A fitted model's guesses for materials that may not exist:

trigonal NaO$_{4}$RbTm$_{2}$ in P3m1; ML-r²SCANh; electronic permittivity: 3.29
cubic AsRhSe in P2$_{1}$3; ML-DFT-HSE06; electronic permittivity: 16.6
tetragonal Cu$_{2}$O$_{4}$Y in I4$_{1}$/a; ML-r²SCAN and HSE06; electronic permittivity: 5.90
Hg2P3I in P-31m; ML-DFT-HSE06; electronic permittivity: 10.5
monoclinic C$_{4}$Na$_{2}$Os in C2/m; ML-DFT-HSE06; electronic permittivity: 5.45
orthorhombic B$_{3}$LaNiO$_{7}$ in Cmme; ML-DFT-HSE06; electronic permittivity: 3.54
orthorhombic BeCsO$_{4}$V in Pnma; ML-DFT-r2SCAN; electronic permittivity by r2SCAN: 3.18
orthorhombic Ca$_{4}$O$_{8}$Pt$_{3}$Sn$_{2}$ in Pnnm; ML-DFT-HSE06; electronic permittivity: 5.84
triclinic AsS$_{6}$Sc$_{5}$ in P1; ML-DFT-HSE06; electronic permittivity: 7.58
orthorhombic C$_{4}$H$_{4}$AuF$_{4}$N$_{2}$CaO in Cmce; ML-DFT-HSE06; electronic permittivity: 2.69
Sr2AlN2H in P4/nmm; ML-DFT-r2SCAN; electronic permittivity by r2SCAN: 4.99
rhombohedral AgAsO$_{2}$ in R-3; ML-DFT-r2SCAN; electronic permittivity by r2SCAN: 4.33
tetragonal In$_{2}$S$_{5}$Te in I-4; ML-r²SCAN and r²SCAN+rVV10; electronic permittivity: 7.25
monoclinic O$_{5}$SiSn$_{3}$ in P2/c; ML-DFT-r2SCAN; electronic permittivity by r2SCAN: 5.11
BaAg2HfS4 in I222; ML-r²SCAN and r²SCAN+rVV10; electronic permittivity: 6.10
Ba2CuSn2F14 in C2/c; ML-DFT-r2SCAN; electronic permittivity: 2.34
monoclinic MnO$_{8}$Pa$_{2}$Zn$_{2}$ in C2/c; ML-DFT-HSE06; electronic permittivity: 4.31
monoclinic O$_{31}$Ru$_{16}$ in Cm; ML-PBEsol+U; electronic permittivity: 16.3
monoclinic Fr$_{3}$P$_{5}$RbSb in C2/c; ML-r²SCAN and r²SCAN+rVV10; electronic permittivity: 5.65
monoclinic Al$_{5}$Ca$_{3}$Lu$_{5}$O$_{30}$Si$_{5}$Sr$_{2}$ in P2$_{1}$/c; ML-DFT-r2SCAN; electronic permittivity: 3.16
triclinic C$_{5}$H$_{7}$N$_{3}$O$_{2}$ in P-1; ML-DFT-HSE06; electronic permittivity: 2.77
orthorhombic BaBr$_{4}$Zn in Pnna; ML-DFT-HSE06; electronic permittivity: 3.22
Rb2SrBr4 in Pn-3m; ML-DFT-r2SCAN; electronic permittivity: 2.51
orthorhombic Se$_{3}$TeTh$_{2}$ in Pmn2$_{1}$; ML-DFT-r2SCAN; electronic permittivity by r2SCAN: 11.3
orthorhombic As$_{3}$BBa$_{3}$O$_{12}$ in Ibca; ML-DFT-HSE06; electronic permittivity: 2.81
Mn(H2PO4)2·2H2O in P21/c; ML-r²SCAN+U+rVV10 and HSE06; electronic permittivity: 2.38
RbCdCl3 in P-4; ML-DFT-HSE06; electronic permittivity: 2.81
PbMoO4 in Cmcm; ML-r²SCAN+U and HSE06; electronic permittivity: 4.04
monoclinic Bi$_{4}$RbSe$_{7}$ in C2/m; ML-r²SCAN and r²SCAN+rVV10; electronic permittivity: 11.7
monoclinic NbO$_{27}$Ra$_{14}$TaZn$_{8}$ in C2/c; ML-DFT-r2SCAN; electronic permittivity: 4.12
orthorhombic Lu$_{4}$O$_{4}$Se$_{3}$ in Amm2; ML-DFT-r2SCAN; electronic permittivity: 8.2
LiBe3BO5 in Pmn21; ML-DFT-r2SCAN; electronic permittivity by r2SCAN: 2.88